Surrogate-model predictions for materials that may not exist (not simulated directly)

TiN(110)/ML MoSi2N4 junction; ML-r²SCAN+rVV10 with HSE06 band edges (remark: this method failed a lab check); electron barrier: -0.1 eV